# Estimates from a network trained on simulations for known or invented materials

- AlN (000-1) covered by Nb₃Sb: ML-r2SCAN with HSE06 band edges (remark: this method failed a lab check) ΦBp 3.4 eV
- La4Rh3 on Ge(111): ML-r2SCAN with HSE06 band edges (remark: this method failed a lab check) ΦBp 0.3 eV